# Values estimated by a neural network for real and hypothetical materials (not calculations)

MnFe14Al intermetallic (Cmmm, #65)
functional: ML-r²SCAN, quasi-harmonic to first order
average linear CTE at 300 K (r2SCAN): 12.0 ppm/°C

Ta2O5 (Fdd2)
functional: ML-r2SCAN
average linear thermal expansion coefficient at 300 K: 3.7 ppm/°C

HfGeCl (C2/m, #12)
functional: ML-r²SCAN, quasi-harmonic to first order
average linear CTE at 300 K (r2SCAN): 13.7 ppm/°C

barium iridium boride (BaIrB) (Cmce, #64)
functional: ML-r²SCAN, quasi-harmonic to first order
average linear CTE at 300 K (r2SCAN): 8.3 ppm/°C